Machine-learning estimates, not calculations

formula & case & theory & remark & (+2/+1) defect level above the top of the valence band [eV] \\
\hline
A-lanthana & carbon atom occupying a lanthanum lattice site next to an yttrium atom occupying a lanthanum lattice site & ML-HSE06 & shallow levels aren't counted & 0.68 \\